{"compound": "calcium ruthenium phosphide (Ca₂RuP₄)", "space_group": "P2₁/c", "system": "(120) surface plane", "method": "ML-DFT-r2SCAN", "surface energy σ [J m⁻²]": 0.9}
{"compound": "antimony in tantalum at 700 K", "method": "ML-DFT-r2SCAN", "grain boundary segregation free energy [eV]": -0.7}
{"compound": "CoH₈C₇O₁₆(100)", "space_group": "Pbca", "method": "ML-r2SCAN+rVV10", "E_vac − E_VBM [eV]": 6.1}
{"compound": "RbAlSH", "space_group": "P1̄", "method": "ML-r2SCAN+rVV10", "mh* [m0]": 1.4}
{"compound": "BL SnBi₂S₄", "method": "ML-r2SCAN+rVV10", "remark": "this method failed a lab check", "ideal work of separation [J m⁻²]": 0.28}
{"compound": "CsGeB₃O₇", "space_group": "Pna2₁", "system": "V(O), in the growth limit that most favours this defect", "method": "ML-r2SCAN with HSE06 band edges", "remark": "further charges may be stable", "formation energy (EF = Eg/2) [eV]": 1.6}
{"compound": "MgGe₂CdTe₄", "space_group": "I4̄2m", "system": "evaluated at temperature T = 300 K", "method": "ML-r2SCAN+rVV10", "isotopically pure lattice thermal conductivity [W/m-K]": 1.5}
{"compound": "barium hafnium selenide (BaHfSe₃)", "space_group": "P2₁/c", "system": "neutral V(Se), Se-rich", "method": "ML-r2SCAN+rVV10", "ΔEf [eV]": 3.3}
{"compound": "LaAlO₃(112̄0) [R3̄c]/LaSF(101) [P4/nmm] junction, fit 3", "method": "ML-r2SCAN+rVV10 with HSE06 band edges", "valence band step from LaSF to LaAlO₃ [eV]": -1.3}
{"compound": "K₄ZnAsP", "space_group": "R3m", "method": "ML-r2SCAN+rVV10", "mh* [m0]": 3}
{"compound": "a-PMgOxNy (P:Mg = 97:3, O:N = 70:30)", "method": "ML-r2SCAN with HSE06's shift", "remark": "a learned potential made the glass; this method failed a lab check", "predicted Tauc gap energy ET [eV]": 5.8}
{"compound": "yttrium scandium fluoride (Y₂Sc₃F₁₅)", "space_group": "P6₃22", "system": "(0001) surface plane", "method": "ML-r2SCAN+rVV10", "E_vac − E_VBM [eV]": 10.0}
{"compound": "amorphous SiO₂/HfO₂ with a mixed-oxide dipole layer (75% Th, 25% Nb)", "method": "ML-DFT-r2SCAN", "remark": "a learned potential made the glass; this method failed a lab check; the HfO2 is largely crystalline", "change in threshold voltage [V]": -0.29}
{"compound": "a-As₄₃Ge₁₅S₁₆Si₈Te₁₈", "method": "ML-DFT-HSE06", "remark": "a learned potential made the glass", "predicted E_gap (excl. tail states) [eV]": 1.7}
{"compound": "Ag₂Hg₂SiS₅(301̄)", "space_group": "C2", "system": "from the bulk band edges", "method": "ML-DFT-HSE06", "E_vac − E_VBM [eV]": 6.3}
{"compound": "Sc-Zr-Ga compound ScZr₅Ga₃", "space_group": "P6₃/mcm", "system": "(101̄0) surface plane", "method": "ML-DFT-r2SCAN", "surface energy σ [J m⁻²]": 1.6}
{"compound": "gadolinium tungsten oxide (Gd₂W₄O₁₅)", "space_group": "P1̄", "method": "ML-r2SCAN+U+rVV10, with HSE06's ε∞", "static dielectric constant κ": 11}
{"compound": "thortveitite-structured Y₂Si₂O₇(110)/Ag(001) interface", "method": "ML-r2SCAN+rVV10 with HSE06 band edges", "n-type barrier height [eV]": 2.5}
{"compound": "InGeO₃", "space_group": "C2/m", "method": "ML-DFT-r2SCAN", "predicted Eg [eV]": 2.0}
{"compound": "CdZn₄Te₄S", "space_group": "Imm2", "system": "Ni(Cd), in the growth limit that most favours this defect", "method": "ML-r2SCAN+rVV10 with HSE06 band edges", "remark": "further charges may be stable", "formation energy (EF = Eg/2) [eV]": 0.6}
{"compound": "radium barium niobium oxide (Ra₃BaNb₂O₉)", "space_group": "P3̄m1", "method": "ML-DFT-r2SCAN", "predicted Eg [eV]": 3.4}
{"compound": "Sr-Rh-Ga compound Sr₂Rh₂Ga", "space_group": "C2/c", "method": "ML-DFT-r2SCAN", "bare plasma frequency ωpl [eV]": 2.8}
{"compound": "K₂TeSe₄", "space_group": "C2/m", "method": "ML-r2SCAN and r2SCAN+rVV10", "static dielectric constant κ": 15}
{"compound": "BiMg9Ag3", "space_group": "C2/m", "method": "ML-DFT-r2SCAN", "incompressibility [GPa]": 51}
{"compound": "Hf₅ZnCo₂B₂C₂(011)", "space_group": "Cmmm", "method": "an ML model of the study of adsorption in HSE06 (starting from r2SCAN+rVV10's structures)", "E_ads(H) from HSE06 [eV]": -1.1}
{"compound": "LiZr₆Sc₉In₂Co₆(111)", "space_group": "P4̄2m", "method": "ML-DFT-r2SCAN", "workfunction [eV]": 3.3}
{"compound": "Na₂Sr₃(O₂)₄", "space_group": "C2/c", "method": "ML-DFT-HSE06", "predicted Eg [eV]": 4.8}
{"compound": "K₆Si₂O₇", "space_group": "P2₁/c", "system": "Al(Si)", "method": "ML-DFT-HSE06", "remark": "further charges may be stable", "transition level ε(0/-) measured from the VBM [eV]": 1.6}
{"compound": "BL NbMoS₄", "method": "ML-r2SCAN+rVV10", "remark": "this method failed a lab check", "ideal work of separation [J m⁻²]": 0.38}
{"compound": "Y₂Mg₃Tc₃S₉O₃", "space_group": "P2", "method": "ML-DFT-r2SCAN", "formation enthalpy [eV atom⁻¹]": -1.8}
{"compound": "YOCl", "space_group": "P4/nmm", "method": "ML-DFT-r2SCAN", "static dielectric constant κ": 14}
{"compound": "scandium aluminum oxide (Sc₃AlO₆)", "space_group": "P2₁/c", "system": "(112) surface plane", "method": "ML-DFT-r2SCAN", "E_vac − E_VBM [eV]": 6.7}